| formula | space group | system | theory | result |
|---|---|---|---|---|
| potassium zinc vanadium oxide (KZnVO$_4$) | I$\bar{4}$, #82 | - | ML-r²SCAN | wavenumber of the most intense infrared band 811 cm-1 |
| K$_3$NaP$_2$O$_7$ | C222$_1$, #20 | - | ML-r²SCAN | max. phonon frequency 1196 cm-1 |
| SbOF$_3$ | P4$_2$/mnm, #136 | - | ML-r2SCAN+rVV10 shifted to the HSE06 gap | photon energy at which the direct absorption coefficient reaches 1 μm⁻¹ 4.52 eV |
| SrZr2Tl2WO10 | P-1 | - | ML-r²SCAN | atomisation energy per atom 5.98 eV per atom |
| AgN3O4 | #61 | - | ML-r²SCAN | E$_g$ (r2SCAN, no SOC) 2.32 eV |
| CaVAl intermetallic | Cmcm, #63 | - | ML-r²SCAN | DOS at the Fermi level 0.544 per eV per atom |
| nickel platinum germanide (NiPt$_9$Ge$_2$) | P4/mmm, #123 | - | ML-r²SCAN | magnetisation μ$_{0M}$ 0.045 T |
| SrB$_3$Mn$_2$Cr$_2$O$_{12}$ | C2, #5 | - | ML-HSE06 | predicted direct gap E$_g$^dir 1.85 eV |
| ZnAlInGa$_2$ intermetallic | I$\bar{4}$m2, #119 | - | ML-r²SCAN | ε″ (interband, 0.75 eV) 82 |
| Gd$_3$SbO$_3$ | C2/m, #12 | - | ML-HSE06 | predicted E$_g$^SOC 1.06 eV |
| ZnVCSb | P4/nmm, #129 | - | ML-r²SCAN | maximum local magnetic moment 0.54 μB |
| magnesium tin oxide (Mg$_2$SnO$_4$) | Pbam, #55 | (111) face | ML-r²SCAN | predicted band gap at the surface 2.68 eV |